Estimates, from a fitted model

Table. ML-estimated thermal conductivity [W/(cm K)].
Ge$_{0.1}$Sn$_{0.9}$ReO$_{4}$ 0.073
CaZn(CS$_{3}$)$_{2}$ 0.014
Ge0.7Si0.3O2 0.09
Fe(OK)$_{2}$ 0.020
S$_{2}$Ge$_{0.8}$Si$_{0.2}$ 0.029
Sb$_{1.3}$Cr$_{0.7}$Te$_{3}$ 0.009
Al$_{1.94}$Fe$_{0.06}$O$_{3}$ 0.16
Ti$_{2}$PdS$_{6}$ 0.10
Sb$_{1.9}$As$_{0.1}$S$_{3}$ 0.010
Zn$_{0.79}$Mg$_{0.21}$Se (P6$_{3}$mc, No. 186) 0.042
Cu$_{3}$NbS$_{2.92}$Se$_{1.08}$ 0.030
Li$_{2}$ZrWO$_{6}$ 0.034
Sr$_{2}$Mg$_{2}$As$_{2}$O 0.019
K0.6Sr0.4Fe2As2 0.026
GaSiO$_{3}$ 0.17
Cu$_{0.75}$Ag$_{0.2}$Ga$_{0.1}$In$_{0.9}$Te$_{2}$ 0.018